Calculated results with some random noise added

[approximate hybrid DFT (HSE06)] α-GaN, indium-on-gallium substitution next to a magnesium-on-gallium substitution (remark: a level of In_Ga–Mg_Ga(0) may be missing): complex binding energy (neutral pair from neutral constituents, positive means attraction) = 0.08 eV